A fitted model's guesses for real and hypothetical materials

When Fm-3m Li3Sb(110) on R-3c LaAlO3(10-14) is calculated with ML-r2SCAN+rVV10 with HSE06 band edges, the conduction band offset (film relative to the substrate) is -0.13 eV. When tetragonal SrS2 (100) with a rhombohedral Th3N4 (01-15) overlayer, lattice match 2 is calculated with ML-r2SCAN+rVV10 with HSE06 band edges, the conduction band offset (film relative to the substrate) is -0.14 eV.